Approximate values: calculated results with some random noise added.

The entry for Al0.75Ga0.25As0.25Sb0.75/AlSb on GaSb(001) records the approximate HSE06 + spin-orbit coupling electron barrier from the first layer into the second as -0.03 eV.
The predicted valence offset (film less substrate) for the CuGaS₂(101)/ZnSnSb₂(101) heterojunction, using approximate r2SCAN+rVV10 with HSE06 band edges, is -1.43 eV.
What does approximate r2SCAN+rVV10 give for the work of separation of Ni₃Sn₄(100) deposited on SnWO₄(100) (remark: this method failed a lab check: work of separation)? 0.60 J/m².
For Mn in place of Al or Ga at the interface of Al0.25Ga0.75As on GaAs(001) (1.56×10¹⁴ per cm²), we find the approximate r²SCAN segregation energy (from the interior of GaAs) to be about 0.00 eV.
Question: For P63/mmc Lu(10-10) on C2/c SrGa4O7(110) (remark: this method failed a lab check: a barrier's change between two metals on one substrate), what is the hole barrier in approximate r2SCAN+rVV10 with HSE06 band edges? Answer: about 3.9 eV.
If you need the energy relative to the main interface site (in place of As, in the first atomic layer of In0.5Ga0.5As) for N in place of As or P at the interface of In0.5Ga0.5As on InP(001) (1.43×10¹⁴ per cm²), approximate r²SCAN gives about 0.0 eV.
For a MoSSe/ZrSe₂ van der Waals heterostructure (remark: this method failed a lab check: barrier for holes), we find the approximate r2SCAN+rVV10 with HSE06 band edges hole barrier from the lower sheet into the upper to be -0.36 eV.
For Al- or Ga-site Cd at the Al₀.₅Ga₀.₅As-on-GaAs(001) interface (1.56 x 10^14 cm^-2), the approximate HSE segregation energy (from the interior of Al0.5Ga0.5As) is about -0.1 eV.
If approximate PBE0 is used for a complex of an O vacancy defect and a Si vacancy defect (Vac_O–Vac_Si) in sinoite (N₂OSi₂), the resulting transition level above valence band (0/-1) is 2.5 eV.
Estimated transition level above valence band (+2/+1) for a complex of a F-on-O substitution and a Mg-on-Si substitution (F_O–Mg_Si) in alpha-quartz O₂Si (remark: the host may rearrange around F_O–Mg_Si(+2); the host may rearrange around F_O–Mg_Si(+1)) (approximate PBE0): 0.5 eV.
The transition level above valence band (+1/0) that approximate HSE assigns to a complex of substitutional Pt and H at an interstitial site (Pt_Si–Hᵢ) in diamond cubic Si is about 0.50 eV.
Evaluating the activation energy of diffusion for Mg migration by the vacancy mechanism in Nb (Im-3m, bcc, on Nb's site, paired with a vacancy of Nb) with approximate r²SCAN gives 2.99 eV.
Next is interstitial sodium at the interface of Si₀.₅Ge₀.₅ grown on (110)-oriented silicon (1.19 x 10^14 cm^-2) (remark: the alloy is an ordered stand-in), where approximate HSE puts the energy relative to the main interface site (as an interstitial, in the interior of Si0.5Ge0.5) at -0.07 eV.
The approximate HSE06 + spin-orbit coupling data give the hole barrier from the first layer into the second for the interface of AlₓGa₁₋ₓSb (x = 0.1875) with AlSb, strained to AlSb (001) as 0.4 eV.
In the case of a complex of an In-on-Ga substitution and a Ga vacancy defect (In_Ga–Vac_Ga) in zinc blende AsGa (F4̄3m) (remark: In_Ga–v_Ga can rearrange into a lower defect), the transition level above valence band (0/-1) from approximate HSE is 0.34 eV.
Our approximate HSE06 + spin-orbit coupling estimate of the electron barrier from the first layer into the second for the interface of Hg₀.₁₈₇₅Zn₀.₈₁₂₅S₀.₇₅Te₀.₂₅ with GaAs, strained to GaAs (110) (remark: this method failed a lab check: barrier for electrons) is about 0.14 eV.
